Estimates, from a fitted model

For each compound: ML-estimated band-gap energy [eV]; ML-estimated electronic permittivity; ML-estimated room-temperature thermal conductivity [W/(m K)]
Y3GaSe6, 2.03, 6.6, 1.2
AlKSe2, 3.54, 4.08, 1.6
Ba2I0.08Ag0.92Si3, 0.34, 13.0, 1.3
Cd0.22Ca0.78O [No. 225], 4.39, 3.74, 7.0
Ba3Si(PSe4)2, 2.15, 6.0, 0.67
OsHS, 1.62, 9.7, 11
ZnYRbSe3, 2.52, 5.1, 1.2
ScAgS2, 2.07, 7.5, 1.4